- monoclinic In₃C (P2₁/c): ML-r²SCAN predicted electronic band gap 0.00 eV